* RbNa3Ca7Bi3BrCl26 (P21/m): ML-r2SCAN+rVV10 density 3.0 g/cm3
* CuSn2Sb14Mo7 (R3m, No. 160): ML-r²SCAN rms electron group velocity at EF 2.3 ×10⁵ m/s